| Compound | Symmetry | Method | Remark | Result |
|---|---|---|---|---|
| AgGaSr | Pnma | ML-DFT-r2SCAN | - | interconnect figure of merit ρλ 25.4 ×10⁻¹⁶ Ω m² |
| MgF2(110) on cubic SrZrO3(110), fit 2 | - | ML-r²SCAN+rVV10 | - | shortest interfacial contact distance 1.96 Å |
| C6H14Cl5MoN2O2 | P-1 | ML-r²SCAN+rVV10 | - | mdh* 12.4 m_0 |
| Cl6YYb | C2 | ML-r²SCAN+rVV10 shifted to the HSE06 gap | - | predicted absorption threshold measured from the band-gap energy 0.027 eV |
| Mg4Ge6N12Se | I-43m | ML-DFT-r2SCAN | - | phonon band center 446 cm-1 |
| BiPd2Y | P4/mmm | ML-DFT-r2SCAN | - | optical reflectivity R at 550 nm 54.7 % |
| Al4BiPd4 | I4/mmm | ML-DFT-r2SCAN | - | L* 83.1 |
| Co2HfTa3 | Fmm2 | ML-DFT-r2SCAN | - | absorption cross section per unit volume of a small sphere in water from 400 to 700 nm 11.9 μm²/μm³ |
| Cl20Cs2Na3Sc2Y3 | Pbam | ML-r²SCAN with spin–orbit coupling | - | valence-band spin splitting 0.00 meV |
| P3Zr5 | P63/mcm | ML-DFT-r2SCAN | - | F_vib including zero-point energy at 100 K 36.5 meV/atom |
| Fe2AgMg9 | P4/mmm | ML-DFT-r2SCAN | - | interband contribution to ε2 at 1.25 eV 36.1 |
| V2OC | Cmcm | ML-DFT-r2SCAN | - | N(EF) with SOC 0.493 per eV per atom |
| Ga3LaSe4Sr2 | P-4m2 | ML-DFT-r2SCAN | - | imaginary part of the dielectric constant at a wavelength of 633 nm 6.3 |
| Zr3Mg3N | Fd-3m | ML-DFT-r2SCAN | - | visible light transmission (VLT) through a 10 nm film 28.8 % |
| GeHgS4Sr | Ama2 | ML-DFT-HSE06 | - | αel 24.6 Å³ per formula unit |
| F6O9Si2TiY4 | Cmcm | ML-DFT-r2SCAN | - | Debye temperature (ΘD) 557 K |
| AlAs2GaS8 | P222 | ML-r²SCAN+rVV10 | - | predicted smallest direct gap 2.27 eV |
| Rh6NiAg | P4/mmm | ML-DFT-r2SCAN | - | Re εr at 633 nm wavelength -28.2 |
| Mn2O6SnTi | R3 | ML-DFT-r2SCAN | - | F_vib including zero-point energy at 1000 K -217 meV/atom |
| ZnK2Ag3P2 | R-3m | ML-r²SCAN+rVV10 | - | predicted band gap with SOC 0.36 eV |
| RbCeSe4 | P4/nbm | ML-r²SCAN+rVV10 | - | predicted band gap with SOC 0.41 eV |
| CaLi7P8 | P63/mmc | ML-DFT-r2SCAN | - | hyperbolic bandwidth 0.879 eV |
| amorphous Sb10Te53S37 | - | ML-r²SCAN+rVV10 | a learned potential made the glass | average coordination number 2.2 |
| HfIn3Sc5 | P63/mcm | ML-DFT-r2SCAN | - | lowest plasmon excitation energy 13.2 eV |